Estimated by a model fitted to DFT

lanthanum fluoride selenide (0001) deposited on cesium tellurium chloride (111) by surrogate r2SCAN+rVV10 -> W_sep 0.31 J m⁻²